{"compound": "KNbO3/PbSnO3 interface, (001) orientation, at the in-plane lattice constant of SrHf0.75Ti0.25O3", "method": "an ML model of a dielectric-dependent hybrid+SOC", "remark": "this method failed a lab check", "electron barrier from the first layer into the second [eV]": 0.61}
{"compound": "BaTi0.75Hf0.25O3/LaGa0.5Al0.5O3 interface, (001) orientation, at the in-plane lattice constant of La0.5Bi0.5AlO3", "method": "an ML model of a dielectric-dependent hybrid+SOC", "remark": "this method failed a lab check", "electron barrier from the first layer into the second [eV]": 2.25}
{"compound": "BaHf0.75Ti0.25O3/K0.5Na0.5Ta0.25Nb0.75O3 on CaTiO3(001)", "method": "an ML model of a dielectric-dependent hybrid+SOC", "remark": "this method failed a lab check", "electron barrier from the first layer into the second [eV]": -1.17}
{"compound": "NaNbO3/Ca0.5Pb0.5SnO3 on SrHfO3(001)", "method": "an ML model of a dielectric-dependent hybrid+SOC", "remark": "this method failed a lab check", "electron barrier from the first layer into the second [eV]": 0.67}
{"compound": "β-In0.25Al0.75GaO3/β-In0.5Al0.5GaO3 interface, (−201) orientation, at the in-plane lattice constant of β-Al0.25Ga1.75O3", "method": "an ML model of a dielectric-dependent hybrid+SOC", "remark": "this method failed a lab check", "electron barrier from the first layer into the second [eV]": -0.44}
{"compound": "BaTi0.25Hf0.75O3/La0.5Y0.5Sc0.5Lu0.5O3 interface, (001) orientation, at the in-plane lattice constant of PrScO3", "method": "an ML model of a dielectric-dependent hybrid+SOC", "remark": "this method failed a lab check", "electron barrier from the first layer into the second [eV]": 2.41}
{"compound": "NaSbO3/KNb0.5Sb0.5O3 on LaGaO3(001)", "method": "an ML model of a dielectric-dependent hybrid+SOC", "remark": "this method failed a lab check", "electron barrier from the first layer into the second [eV]": 1.84}
{"compound": "β-Ga0.5Al1.5O3/β-AlGa0.5In0.5O3 interface, (010) orientation, at the in-plane lattice constant of β-Ga2O3", "method": "an ML model of a dielectric-dependent hybrid+SOC", "remark": "this method failed a lab check", "electron barrier from the first layer into the second [eV]": -1.44}
{"compound": "β-Ga1.25Al0.75O3/β-AlGaO3 interface, (001) orientation, at the in-plane lattice constant of β-Al0.25Ga1.75O3", "method": "an ML model of a dielectric-dependent hybrid+SOC", "remark": "this method failed a lab check", "electron barrier from the first layer into the second [eV]": 0.28}
{"compound": "SrTi0.75Sn0.25O3/Pb0.5Sr0.5ZrO3 interface, (001) orientation, at the in-plane lattice constant of LaInO3", "method": "an ML model of a dielectric-dependent hybrid+SOC", "remark": "this method failed a lab check", "electron barrier from the first layer into the second [eV]": 1.52}
{"compound": "β-Ga2O3/β-Al1.25Ga0.75O3 on β-Al0.5In0.25Ga1.25O3(−201)", "method": "an ML model of a dielectric-dependent hybrid+SOC", "remark": "this method failed a lab check", "electron barrier from the first layer into the second [eV]": 1.01}
{"compound": "β-In0.5Al0.5GaO3/β-Ga1.25Al0.75O3 interface, (010) orientation, at the in-plane lattice constant of β-Al0.25Ga1.75O3", "method": "an ML model of a dielectric-dependent hybrid+SOC", "remark": "this method failed a lab check", "electron barrier from the first layer into the second [eV]": 0.94}